README: all listed values are machine-learned estimates of what the stated method would give and should not be cited as calculations or measurements. Some random noise has been added.

The surrogate r2SCAN data give the relaxed separation work for Nb(110) bonded to ilmenite-type MgTiO3(10-14) with an amount of Mn equivalent to 0.89 ML in between (remark: not checked against measurements) as 1.5 J/m².
Using surrogate r2SCAN+rVV10, we find that the relaxed work of separation (cost per unit area of detaching the film, with the impurity on the more favourable face) for the interface between Pt(001) and NaTaO3(120) (orthorhombic perovskite structure) containing 1/2 ML of Cl (remark: this method failed a lab check: a work of adhesion's change between two substrates) is 0.36 J/m2.
If you need the work of separation for an interface holding B at 1.22 monolayer coverage between In(101) and C-ended ζ-Fe2N-type W2C(110) (remark: not checked against measurements), surrogate r2SCAN gives 1.0 J/m².
Within surrogate r2SCAN+rVV10, the relaxed film-substrate work of separation for the Cu(111)/NiSi(011) (MnP structure) boundary decorated with 12.1 atoms of C per square nanometre (remark: this method has passed no lab check, and failed one on pairs that react) comes to 2.0 J/m2.
Within the surrogate r2SCAN approximation, the relaxed work of adhesion for an overlayer of Mg(0001) on Mo2C(111) (ζ-Fe2N structure) with N at a coverage of 1/3 ML at the buried interface (remark: not checked against measurements) takes the value 2.47 J/m2.
For the Ta(110)/Ti-ended Ti5Si3(0001) (Mn5Si3 structure) junction incorporating 9.8 atoms/nm² of N (remark: not checked against measurements), surrogate r2SCAN gives the relaxed work of adhesion as about 3.1 J/m².
The value we adopt for the surrogate r2SCAN work of separation of the Pt(111)/MgO(110) (rock salt structure) stack with 9.2e14 B atoms per square centimetre between the layers (remark: not checked against measurements) is about 2.47 J/m².
As for In(101) on La2SiO5(-101) (X1 oxyorthosilicate structure) with F at a coverage of 1.36 ML between them (remark: this method failed a lab check: a work of adhesion's change between two substrates), the work of separation with surrogate r2SCAN+rVV10 comes out at 1.12 J/m2.
Question: For CeO2(111) (fluorite structure) coated with Ir(111), with 5.6 B atoms per square nanometre at the boundary (remark: this method failed a lab check: a work of adhesion's change between two substrates), what is the relaxed separation energy per unit area in surrogate r2SCAN+rVV10? Answer: 2.47 J/m².
For reference, the surrogate r2SCAN work of separation for Sc(0001) on spinel-type MgAl2O4(001) with 10.7 atoms/nm² of Mg between them (remark: not checked against measurements) is about 0.0 J/m².
Using surrogate r2SCAN+rVV10, we find that the relaxed work of adhesion for GaPO4(01-12) (berlinite structure) covered first with B at a dose of 8.9e14 cm^-2 and then with Pt(001) (remark: this method failed a lab check: a work of adhesion's change between two substrates) is about 1.4 J/m2.
With the surrogate r2SCAN+rVV10 functional, the work of separation for an interface holding 0.15 ML of Cr between Au(111) and RuO2(100) (rutile structure) (remark: this method has passed no lab check, and failed one on pairs that react) works out to 0.90 J/m².
Entry for Ni(111) in contact with AlN(10-10) (wurtzite structure) across an interface containing F at 4.9 atoms per nm² (remark: this method failed its lab check): surrogate r2SCAN+rVV10 relaxed adhesion energy (work per area to split the interface, minimized over which surface keeps the impurity) = 1.7 J/m2.
